Surrogate-model predictions

Formula	Symmetry	System	Method	Result
rutile SnO2	-	Li on Sn's site next to Sr on Sn's site	surrogate HSE06	binding energy (positive if they attract) (between neutral defects) 2.58 eV
bixbyite In2O3	-	complex of Fe in place of one In atom and Nb at an In site	surrogate HSE06	binding energy with the Fermi level at the conduction band's bottom 1.01 eV
monoclinic HfO2	-	1NN complex of the Li_i defect with a single Li interstitial	ML-predicted HSE06	binding energy (positive if they attract) (Fermi level at the host's own trapped hole's level) -0.1 eV
α-Al2O3	R-3c	Be on Al's site next to La on Al's site	ML-estimated HSE06	defect-pair binding energy for Be_Al(+1) + La_Al(+1) → Be_Al–La_Al(+2) 1.05 eV
diamond (C)	-	vanadium interstitial defect paired with substitutional S	ML-HSE06	complex binding energy (isolated defects minus complex) for neutral defects 3.15 eV
quartz-type GeO2	-	Mg in place of one Ge atom next to substitutional Te on the O sublattice	ML-HSE06	binding energy associated with Mg_Ge(0) + Te_O(+2) → Mg_Ge–Te_O(+2) 5.26 eV
zinc-blende AlAs	-	Al on As's site next to Ta on Al's site	ML-predicted HSE06	binding energy (attraction positive) for Al_As(-1) + Ta_Al(+1) → Al_As–Ta_Al(0) 1.69 eV
4H-SiC	-	C interstitial directly beside Ge at a site normally held by C	ML-estimated HSE06	binding energy of the complex formed via Ge_C(+1) + C_i(+2) + h⁺ → Ge_C–C_i(+4) 1.01 eV
α-quartz SiO2	-	V_Si defect with one Fe atom in an interstitial position as its nearest neighbour	ML-predicted HSE06	complex binding energy, v_Si(-2) + Fe_i(0) → v_Si–Fe_i(-2) 5.28 eV
anatase (TiO2)	-	Si_Ti-Ta_Ti complex	surrogate HSE06	energy released by the reaction Si_Ti(0) + Ta_Ti(+1) → Si_Ti–Ta_Ti(+1) 0.06 eV
rhombohedral LaAlO3	-	1NN complex of Fe substituting for Al with the Ti_La substitutional defect	ML-HSE06	energy lowering upon pairing, Fe_Al(+1) + Ti_La(+1) → Fe_Al–Ti_La(+2) 0.2 eV
monoclinic Ga2O3	-	Li on the Ga site beside a Ba_Ga substitution	estimated HSE06	defect-pair binding energy for Ba_Ga(-1) + Li_Ga(-2) → Ba_Ga–Li_Ga(-3) -0.38 eV
InGaZnO4	P2/m	Li at a site normally held by Ga in the first coordination shell of the Mg-on-Zn substitution, an ordered alloy	ML-predicted HSE06	binding energy, neutral complex from neutral partners 0.06 eV
monoclinic ZrO2	-	Si at a site normally held by Zr immediately neighbouring substitutional In on the Zr site	ML-estimated HSE06	pair binding energy (In_Zr(-1) + Si_Zr(-2) → In_Zr–Si_Zr(-3)) -0.1 eV
wurtzite GaN	-	Zn_Ga-Cl_i complex	estimated HSE06	binding energy (positive if they attract) (Zn_Ga(-1) + Cl_i(-1) → Zn_Ga–Cl_i(-2)) -0.05 eV
bixbyite Y2O3	-	one Zn atom in place of a host Y atom immediately neighbouring a single O interstitial	ML-HSE06	energy released by the reaction Zn_Y(-1) + O_i(0) → Zn_Y–O_i(-1) 0.52 eV
germanium	-	interstitial N beside Ti in place of one Ge atom	ML-predicted HSE06	neutral-state association energy 0.68 eV
hexagonal La2O3	-	nearest-neighbour pair of the Na interstitial and the Al-on-La substitution	estimated HSE06	energy gain upon Al_La(-1) + Na_i(0) → Al_La–Na_i(-1) 0.62 eV
periclase (MgO)	-	single Mg vacancy adjacent to In occupying one Mg site	ML-estimated HSE06	fixed-charge binding energy (q = +2) -0.09 eV
zircon-type HfSiO4	-	In_Hf substitution beside Ag at a Si site	ML-predicted HSE06	binding energy (positive if they attract) (between neutral defects) 0.94 eV
wurtzite ZnO	P63mc	nearest-neighbor pair of a N atom at an interstitial site and Fe substituting for Zn	ML-predicted HSE06	complex binding energy for total charge 0 1.14 eV
silicon	-	Al on Si's site next to Pd on Si's site	ML-HSE06	binding energy (Fermi level at the valence band's top) 1.25 eV
zinc-blende ZnTe	-	N_i defect and Hf at a site normally held by Zn side by side	estimated HSE06	Fermi-level-dependent binding energy at mid-gap 1.21 eV
α-SnO	P4/nmm	nearest-neighbor pair of iron at a tin site and carbon in place of one oxygen atom	estimated HSE06	binding energy (positive if they attract) (C_O(0) + Fe_Sn(+1) → C_O–Fe_Sn(+1)) 0.53 eV
HfZrO4	Pc	nearest-neighbour pair of a single Ge atom replacing Zr and one Ga atom in place of a host Hf atom, an ordered alloy	ML-predicted HSE06	pair binding energy (Ga_Hf(-1) + Ge_Zr(-2) → Ga_Hf–Ge_Zr(-3)) 0.06 eV
zinc-blende BAs	-	Al_B substitutional defect adjacent to a single C interstitial	ML-predicted HSE06	binding energy at E_F = the conduction band's bottom 0.25 eV
beta-Si3N4	-	substitutional I on the N site with a single Be interstitial as its nearest neighbour	ML-estimated HSE06	defect-pair binding energy for I_N(+2) + Be_i(0) → I_N–Be_i(+2) 0.89 eV
CuAu-type InGaAs2	-	Mo_In-Y_In complex, an ordered alloy	estimated HSE06	binding energy for E_F pinned at the conduction band's bottom 0.05 eV
zinc-blende indium phosphide	-	Mg replacing In adjacent to a vanadium interstitial defect	ML-predicted DFT-HSE06	pairing energy for Fermi energy at mid-gap (energy released on pairing) 0.91 eV
wurtzite AlN	-	iron replacing an aluminum atom beside silver at an aluminum site	ML-predicted HSE06	binding energy for Ag_Al(0) + Fe_Al(0) → Ag_Al–Fe_Al(0) 0.37 eV
zinc-blende BN	-	nearest-neighbor pair of substitutional Li on the B sublattice and As in place of one N atom	ML-HSE06	binding energy (positive if they attract) (As_N(+1) + Li_B(+1) → As_N–Li_B(+2)) 4.53 eV